Rh2Pt4Sb (C2/m, No. 12); ML-DFT-r2SCAN; unscreened plasma frequency: 3.5 eV
Ca10La5Mg4Ge3Pt2 (P-42m, No. 111); ML-DFT-r2SCAN; unscreened plasma frequency: 1.6 eV
Hf2Mg9V4Cd3Pb6 (P-4m2, No. 115); ML-DFT-r2SCAN; unscreened plasma frequency: 2.3 eV
K4Au7Ge2 (R-3m, No. 166); ML-DFT-r2SCAN; unscreened plasma frequency: 2.8 eV
Ba2V2Zn8Fe3Ge3 (P-62m, No. 189); ML-DFT-r2SCAN; unscreened plasma frequency: 1.8 eV
Sc2Ni3Ir (R-3m, No. 166); ML-DFT-r2SCAN; unscreened plasma frequency: 3.8 eV
Ba2SrZn2 (C2/m); ML-DFT-r2SCAN; unscreened plasma frequency: 2.0 eV
Rh10BP4 (R-3m, No. 166); ML-DFT-r2SCAN; unscreened plasma frequency: 5.9 eV
Ca2Al4Ga3Cu8Pd5 (P-6m2); ML-DFT-r2SCAN; unscreened plasma frequency: 5.2 eV
RhSnAs (F-43m, No. 216); ML-DFT-r2SCAN; unscreened plasma frequency: 5.3 eV
LaTcGa (P-62m, No. 189); ML-DFT-r2SCAN; unscreened plasma frequency: 2.8 eV
Mg4ZnNb3O8 (R-3m, No. 166); ML-DFT-r2SCAN; unscreened plasma frequency: 2.6 eV
MgZrAu2 (P4/mmm, No. 123); ML-r2SCAN, from the Fermi surface; directionally averaged Drude plasma energy: 6.1 eV
Mg2Sb2OF2 (P3m1, No. 156); ML-r2SCAN, from the Fermi surface; directionally averaged Drude plasma energy: 4.5 eV
V6Cr2BiP2 (Immm, No. 71); ML-DFT-r2SCAN; unscreened plasma frequency: 2.0 eV
Rh4SnIn3 (Pm, No. 6); ML-DFT-r2SCAN; unscreened plasma frequency: 4.4 eV
Cr3Au2Ge4 (C2); ML-DFT-r2SCAN; unscreened plasma frequency: 2.2 eV
Sr3CaPt2Au15 (Pmn21, No. 31); ML-DFT-r2SCAN; unscreened plasma frequency: 3.9 eV
Ba5Ca10In15Ga6 (P2/m); ML-DFT-r2SCAN; unscreened plasma frequency: 2.3 eV
Nb2Al3Zn3In2 (P-3m1, No. 164); ML-DFT-r2SCAN; unscreened plasma frequency: 3.9 eV
Hf6Ti2Nb4Ru9C3 (R3m); ML-DFT-r2SCAN; unscreened plasma frequency: 2.6 eV
La7GaCo7Ge15Ir8 (P2, No. 3); ML-DFT-r2SCAN; unscreened plasma frequency: 2.2 eV
Y2Ni5Cu5 (Pmmm, No. 47); ML-DFT-r2SCAN; unscreened plasma frequency: 4.0 eV
VRh4Ge2 (R-3m, No. 166); ML-DFT-r2SCAN; unscreened plasma frequency: 2.5 eV